Estimated by a model fitted to DFT

| Compound | System | Method | Remark | Result |
|---|---|---|---|---|
| zinc-blende SiC | 1NN complex of a single Fe interstitial with substitutional Al on the Si site | ML-HSE06 | shallow levels aren't counted | ε(+2/+1) measured down from the conduction band edge 1.97 eV |
| polar orthorhombic HfO2 | 1NN complex of one Cr atom in an interstitial position with an empty Hf lattice site | ML-predicted HSE06 | - | binding energy of the pair in charge state -5 0.56 eV |